{"formula": "Rb7Ti8O20", "sg": "P21/m", "xc": "ML-hybrid DFT (HSE06)", "predicted band gap [eV]": 1.08}
{"formula": "BaSrMnCd2Si4O14", "sg": "P-1", "case": "O vacancy", "xc": "ML-hybrid DFT (HSE06)", "remark": "further charges may be stable", "transition level above valence band (0/-1) [eV]": 3.26}
{"formula": "PtTe/ML PtSe2", "xc": "ML-r2SCAN+rVV10", "unrelaxed work of separation [J/m²]": 0.35}
{"formula": "Pb2ZrTiO6(110) [perovskite (100)]/GeSe(100)", "xc": "ML-r2SCAN+rVV10 with HSE06 band edges", "valence offset (film less substrate) [eV]": -1.56}
{"formula": "non-crystalline (Y0.82B0.18)2O3", "xc": "ML-r2SCAN+rVV10", "remark": "a learned potential made the glass", "formation energy [eV/atom]": -3.65}
{"formula": "LaPd2Ga", "sg": "Pnma", "xc": "ML-DFT (r2SCAN)", "predicted band gap [eV]": 0.00}
{"formula": "In6Si2Ni6Sn", "sg": "Pmm2", "xc": "ML-DFT (r2SCAN)", "formation energy [eV/atom]": -0.23}
{"formula": "CuAu(101) on BeAl2O4(100) (olivine structure)", "xc": "ML-r2SCAN+rVV10 with HSE06 band edges", "electron barrier [eV]": 5.48}
{"formula": "Zr12Rh6Bi", "sg": "Im-3", "xc": "ML-DFT (r2SCAN)", "plasma frequency [eV]": 1.98}
{"formula": "Mg4Al3", "sg": "P6/mmm", "case": "Al and Mg on each other's sites, charge: 0", "xc": "ML-DFT (r2SCAN)", "energy to exchange two nearby atoms [eV]": 0.44}
{"formula": "amorphous Si0.9Lu0.1O1.95 deposited on 4H-SiC", "xc": "ML-r2SCAN with hybrid band edges", "remark": "a learned potential made the glass; this method failed a lab check", "electron barrier [eV]": 2.64}
{"formula": "LiAsSe3", "sg": "P21", "xc": "ML-r2SCAN+rVV10", "shear modulus [GPa]": 9.2}
{"formula": "TiMoCu", "sg": "P4/nmm", "xc": "ML-DFT (r2SCAN)", "bulk modulus [GPa]": 182}
{"formula": "non-crystalline B0.558C0.299N0.143:H (23 at.% H, 2.634 g/cc)", "xc": "ML-r2SCAN+rVV10", "remark": "a learned potential made the glass", "formation energy [eV/atom]": 0.07}
{"formula": "W6Mo3Se26O16", "sg": "P3", "xc": "ML-HSE06+D3", "predicted band gap [eV]": 1.70}
{"formula": "amorphous Pr0.8B0.2O1.29N0.14 deposited on AlGaAs2", "xc": "ML-r2SCAN with hybrid band edges", "remark": "a learned potential made the glass; this method failed a lab check; 4f levels left out", "electron barrier [eV]": 1.22}